Properties predicted by machine learning for materials that may not exist (not calculations):

[an ML model of a dielectric-dependent hybrid with spin–orbit coupling] SrSnO3/CaHfO3 on BaHf0.25Sn0.75O3(001) (remark: this method failed a lab check): band offset CBM(CaHfO₃) − CBM(SrSnO₃) = 2.69 eV
[ML-DFT-HSE06] NaEr(PO4)F [C2/m] (remark: 4f levels left out): estimated E_gap = 7.63 eV
[ML-HSE06 with spin–orbit coupling] In0.3125Ga0.6875Sb/In0.5Al0.5P0.3125Sb0.6875 on InAs(001) (remark: this method failed a lab check): band offset VBM(In₀.₃₁₂₅Ga₀.₆₈₇₅Sb) − VBM(In₀.₅Al₀.₅P₀.₃₁₂₅Sb₀.₆₈₇₅) = 0.50 eV
[ML-r²SCAN with HSE06's shift] amorphous Al87Ba13 oxide (remark: a learned potential made the glass; this method failed a lab check): estimated Tauc gap = 5.65 eV
[ML-r²SCAN with HSE06 band edges] TiSiO₄ [F4̄3m], boron dopant on a silicon site (remark: further charges may be stable): (0/1-) charge transition level above the VBM = 2.09 eV
[ML-r²SCAN+rVV10] Sr₃GaSb₃ [Cmce]: formation energy = -1.05 eV/atom
[ML-DFT-r2SCAN] CuZn₂AlS₄ [Pc]: estimated E_gap = 2.30 eV
[ML-DFT-r2SCAN] Li₇MgH₆N₅ [Pc]: B_0 = 39.1 GPa
[ML-DFT-r2SCAN] Rh on a diamond (111) substrate: γ_int = 3.33 J m⁻²
[ML-DFT-r2SCAN] K₂NpMoO₆ [Fm3̄m]: formation energy = -2.61 eV/atom
[ML-r²SCAN+rVV10 with HSE06 band edges] film of Im3̄m Nb (110) on P6₃/mmc InGaO₃ (112̄0) (remark: this method failed a lab check): φ_Bn = -0.20 eV
[ML-DFT-r2SCAN] Zr₁₉Si₂₀ [Cmcm]: electron-phonon resistivity at 300 K = 49 μΩ cm